Estimates for ideal, clean interfaces

Q: What does ML-r²SCAN+rVV10 give for Ti2GaC(0001) with a PtSe2(0001) overlayer?
A: The work of separation is 2.84 J/m².

Task: estimate the ML-r²SCAN+rVV10 result for LiBr(110) with a Zr3Te(100) overlayer (remark: this method failed a lab check: work of separation).
Answer: work of separation 0.76 J/m²

Q: What does ML-r²SCAN+rVV10 give for Xe(100) with a BAs(110) overlayer?
A: The work of separation is 0.17 J/m².

Q: What does ML-r²SCAN+rVV10 give for Ti2InN(0001) with a δ-NbN(100) overlayer?
A: The work of separation is 3.71 J/m².

Task: estimate the ML-r²SCAN+rVV10 result for BaSnO3(100) with a rhombohedral CuAlO2(01-12) overlayer.
Answer: work of separation 2.01 J/m²

Task: estimate the ML-r²SCAN+rVV10 result for Cmce CoGe2(110) on I-42d ZnCN2(110) (remark: this method failed a lab check: work of separation).
Answer: work of separation 0.84 J/m²

Q: What does ML-r²SCAN+rVV10 give for Ta2B(101) with a tetragonal MoO2(101) overlayer?
A: The work of separation is 4.02 J/m².

Task: estimate the ML-r²SCAN+rVV10 result for SiC(110) [F-43m] with a Be(0001) overlayer (remark: this method failed a lab check: work of separation).
Answer: work of separation 2.76 J/m²

Q: What does ML-r²SCAN+rVV10 give for HgPo(110) with a cubic TaN(100) overlayer?
A: The work of separation is 1.59 J/m².

Q: What does ML-r²SCAN+rVV10 give for C-type Pr2O3(110) with a Be(0001) overlayer (remark: this method failed a lab check: work of separation)?
A: The work of separation is 1.34 J/m².

Task: estimate the ML-r²SCAN+rVV10 result for hexagonal MoS2(0001) with a Na2Se(111) overlayer.
Answer: work of separation 0.28 J/m²

Q: What does ML-r²SCAN+rVV10 give for Pmmn TaNi3(010) on C2/c Al2Ge2O7(100) (remark: this method failed a lab check: work of separation)?
A: The work of separation is 2.28 J/m².

Task: estimate the ML-r²SCAN+rVV10 result for P31c Ge3N4(10-10) on Pbcn Rh2S3(001).
Answer: work of separation 1.92 J/m²

Q: What does ML-r²SCAN+rVV10 give for NiSb(10-11) with a LaGa2(10-12) overlayer?
A: The work of separation is 2.34 J/m².

Q: What does ML-r²SCAN+rVV10 give for hexagonal MoS2(0001) with a PdCoO2(01-12) overlayer (remark: this method failed a lab check: work of separation)?
A: The work of separation is 0.7 J/m².

Task: estimate the ML-r²SCAN+rVV10 result for Ti2AlN(0001) with a NdMg2(111) overlayer.
Answer: work of separation 2.91 J/m²